Predictions of a model fitted to DFT for materials that may not exist (not calculations)

formula & space group & case & functional & remark & result \\
\hline
tetragonal MgP$_{2}$ & P4$_{3}$2$_{1}$2 & P-site vacancy & ML-HSE06 & further charges may be stable & (1+/0) charge transition level above the VBM 1.15 eV \\
Be & Im-3m & dilute Hf solute & ML-r2SCAN & - & solution energy relative to the elemental solute 1.57 eV \\
orthorhombic CdZn$_{3}$S$_{4}$ & Pmn2$_{1}$ & - & ML-G0W0 with spin-orbit coupling & - & predicted band-gap energy 3.32 eV \\
trigonal Mg$_{2}$B & P$\bar{3}$m1 & (10$\bar{1}$1) surface plane & ML-r2SCAN & - & work function Φ 3.68 eV \\
triclinic Y$_{3}$Mg$_{2}$Mn$_{4}$TlO$_{16}$ & P$\bar{1}$ & - & ML-HSE06 & - & high-frequency dielectric constant ε$_{∞}$ 5.47 \\
tetragonal Li$_{2}$CdSnS$_{4}$ & I$\bar{4}$ & (102) surface plane, from the bulk band edges & ML-r2SCAN+rVV10 & - & valence band maximum below the vacuum level 6.67 eV \\
Cmcm LaRh(010)/F$\bar{4}$3m InAs(110) interface & - & - & ML-r2SCAN+rVV10 & this method failed a lab check & work of separation (WoS) 1.55 J m⁻² \\
monoclinic Rb$_{3}$Fe(PO$_{4}$)$_{2}$ & C2/m & - & ML-r2SCAN+U & without LO-TO splitting & highest-frequency Γ mode without LO–TO splitting 1138 cm⁻¹ \\
monoclinic CuFeV$_{4}$O$_{12}$ & C2 & - & ML-r2SCAN+U & - & predicted band-gap energy 0.35 eV \\
monoclinic indium(III) selenide (In$_{2}$Se$_{3}$) & Cc & Fe substitutional on In & ML-HSE06 & further charges may be stable & (0/1−) charge transition level above the VBM 0.76 eV \\
CaTa2N3 & P-3m1 & (10-13) surface & ML-r2SCAN & - & work function Φ 2.63 eV \\
sulvanite-type copper vanadium selenide & - & (310) surface plane & ML-r2SCAN+rVV10 & - & surface formation energy 0.74 J m⁻² \\
bilayer CdI2O6 & - & - & ML-r2SCAN+rVV10 & this method failed a lab check & reversible work of separation per unit interface area 0.789 J m⁻² \\
rhombohedral BaCa$_{2}$Ag$_{2}$Ga$_{2}$ & R$\bar{3}$m & - & ML-r2SCAN & - & shear modulus G 12.7 GPa \\
orthorhombic Zr$_{2}$TiS$_{6}$ & P222$_{1}$ & - & ML-r2SCAN and r2SCAN+rVV10 & - & high-frequency dielectric constant ε$_{∞}$ 10.8 \\
PtZrSn & Cmcm & - & ML-r2SCAN & - & electron-phonon resistivity at 300 K 40.9 μΩ-cm \\